Properties predicted by machine learning for real and hypothetical materials:

[ML-r2SCAN] non-crystalline La-Ba-Y-O-N (cation ratio La:Ba:Y = 52:30:18, N/(N+O) = 0.13) (remark: a learned potential made the glass): static relative permittivity = 22.1
[ML-r2SCAN] non-crystalline Sc–Si–B (35 at.% Sc, 17 at.% Si and 48 at.% B, density 2.679 g/cm³) (remark: a learned potential made the glass): static relative permittivity = 18.5